Ag₄GaSn (#74) was studied in ML-r²SCAN, where its ε2^inter(5 eV) equals 3.73.
Within ML-r²SCAN, Ba2CoAu3Zn4 (P-4m2) is found to have an ε2^inter(5 eV) of 4.99.
MgYAu₂ (#123) was studied in ML-r²SCAN, where its ε2^inter(5 eV) equals 5.83.
In₉Ge₆As₇ (#44) was studied in ML-r²SCAN+rVV10, where its ε2^inter(5 eV) equals 10.3.
Within ML-r²SCAN, LaY₃InPt₅ (#83) is found to have an ε2^inter(5 eV) of 9.1.
Sr₂Pd₆Sn (#12) was studied in ML-r²SCAN, where its ε2^inter(5 eV) equals 4.77.
Sr₂Pt₃Ni (#194) was studied in ML-r²SCAN, where its ε2^inter(5 eV) equals 5.91.
Bi₃Cu₂In (#65) was studied in ML-r²SCAN, where its ε2^inter(5 eV) equals 5.29.